Machine-learning estimates, not calculations

Calculations on the cubic SiC2N4(110)/chalcopyrite AgAlTe2(101) interface with ML-estimated r2SCAN+rVV10 yield a separation work of 0.5 J/m².